Estimated by a model fitted to DFT

Within ML-predicted DFT-HSE06, the In_Hf–N_O pair in hafnium oxide (space group Pca21) is found to have a binding energy of the complex (isolated defects minus complex) for Fermi level at the host's own trapped hole's level of 0.74 eV.
Al on Si's site next to interstitial F in 4H-SiC (space group P63mc) was studied in surrogate DFT-HSE06, where its binding energy of the complex (isolated defects minus complex) for Al_Si^-1 + F_i^+1 → (Al_Si–F_i)^0 equals 1.04 eV.